Surrogate-model predictions for real and hypothetical materials (not first-principles results)

ML-r²SCAN+rVV10 predicts that Al-La-O-N glass (cation ratio Al:La = 64:36, N/(N+O) = 0.77) (remark: a learned potential made the glass) has a formation energy of -1.90 eV/atom. ML-r²SCAN gives In–B–P glass (19 at.% In, 14 at.% B and 67 at.% P) (remark: a learned potential made the glass) a formation energy of -0.18 eV/atom.